Machine-learning estimates, not calculations

Compound; Theory; Remark; Work of separation [J/m²]
TiSb2(112) [I4/mcm]/Ga2AsP(100) [P-4m2] [zincblende (110)] stack; ML-r2SCAN+rVV10; this method failed a lab check: work of separation; 1.35
La(001) on a B-terminated MoB2(0001) (rhombohedral MoB2 structure) substrate; ML-r2SCAN+rVV10; this method has passed no lab check, and failed one on pairs that react; 3.8
CoAl(110) [Pm-3m]/Ti8Se3(001) [C2/m] stack; ML-r2SCAN+rVV10; -; 3.05
I-42d CuGaSe2(110) on F-43m LuNiSb(110); ML-r2SCAN+rVV10; -; 1.42
Ca(111) on MoC(10−10) (tungsten carbide structure); ML-r2SCAN+rVV10; this method has passed no lab check, and failed one on pairs that react; 3.03
Pm-3m YZn(100) on Pm-3m VRh3(100); ML-r2SCAN+rVV10; -; 4.12
CoAl(111) [Pm-3m]/PbTiO3(100) [P4mm] stack; ML-r2SCAN+rVV10; this method failed a lab check: work of separation; 2.21
Ba2ZnBi2(010) [Ibam]/HfO2(100) [Pca2_1] stack; ML-r2SCAN+rVV10; -; 0.88
Pm-3m TmAu(110) on F-43m CuI(110); ML-r2SCAN+rVV10; this method failed a lab check: work of separation; 1.38
I4/mcm TiSb2(110) on C2/c Pd5B2(201); ML-r2SCAN+rVV10; -; 2.58
MgPd(110) [Pm-3m]/TiRe(110) [Pm-3m] stack; ML-r2SCAN+rVV10; -; 4.03
Hf(0001) on a B-terminated W2B(001) (CuAl2 structure) substrate; ML-r2SCAN+rVV10; this method has passed no lab check, and failed one on pairs that react; 4.85